Estimates from a network trained on simulations for possibly hypothetical materials (not calculations)

Calculations on Sr₃Tl₂Sn (P6₃/m, hexagonal) with ML-r²SCAN yield a reflectance (550 nm) of 54.8 %.